Neural-network predictions for materials that may not exist (not first-principles results):

compound  space group  method  result
HfTiCoNi  F4̄3m, No. 216  ML-r2SCAN meta-GGA  lowest bulk plasmon energy 15.4 eV
MnZr₄Cu  P4/mmm, No. 123  ML-r2SCAN meta-GGA  cohesive energy including spin-orbit coupling 4.97 eV atom⁻¹
Mg₇Ga₂  P3̄1m, No. 162  ML-r2SCAN meta-GGA  single-crystal elastic constant C13 29 GPa
K2Sn2S3  C2/c  ML-r2SCAN+rVV10  E-modulus 26.3 GPa